Zr2SnO5 [P21/c], (010) surface | ML-r2SCAN+rVV10 | γ_surf 0.59 J m⁻²